A fitted model's guesses for real and hypothetical materials (not first-principles results):

[ML-r²SCAN+rVV10] amorphous barium strontium lead oxide (Sr/(Ba+Sr+Pb) = 0.23, Pb/(Ba+Sr+Pb) = 0.21) (remark: a learned potential made the glass): dens. = 5.96 g/cm^3
[ML-r²SCAN] LaTa4NbCdRu (P-4m2): ΔEf = -0.02 eV per atom